A fitted model's guesses for possibly hypothetical materials

ML-r²SCAN predicts that the (010) surface of Nb3N (space group Pnma) has a surface formation energy of 2.6 J/m².

ML-r²SCAN predicts that Zn5BaP2BrCl5(101) (space group I4_1/a, No. 88) has a surface formation energy of 0.3 J/m².

ML-r²SCAN predicts that Ga5Sr(10-13) (space group P6/mmm, No. 191) has a surface formation energy of 0.5 J/m².

ML-r²SCAN predicts that the (11-3) surface of NaTlGeO4 (space group P21/c) has a surface formation energy of 0.8 J/m².